Output of a DFT surrogate for known or invented materials (not simulated directly).

Task: estimate the ML-r²SCAN+rVV10 result for amorphous antimony-tellurium-sulfur (20 at.% Sb, 67 at.% Te and 13 at.% S) (remark: a learned potential made the glass).
Answer: tensile modulus 20.2 GPa

Task: estimate the ML-r²SCAN+rVV10 result for amorphous Ga61In16Hf15Sn8 oxide (remark: a learned potential made the glass).
Answer: tensile modulus 123 GPa